Rough figures, taken from calculations and perturbed at random

With approximate HSE06, we obtain for the (F(O)–V(Hf)) defect complex in ferroelectric orthorhombic hafnium oxide (remark: F_O–v_Hf(+1) can rearrange into a lower defect; the host may rearrange around F_O–v_Hf(+1); F_O–v_Hf can rearrange into a lower defect; v_Hf(0) can rearrange into a lower defect; the host may rearrange around v_Hf(0); v_Hf can rearrange into a lower defect) a binding energy Eb for F(O)⁺¹ + V(Hf)⁰ ⇌ (F(O)–V(Hf))⁺¹ (positive means attraction) of 0.73 eV.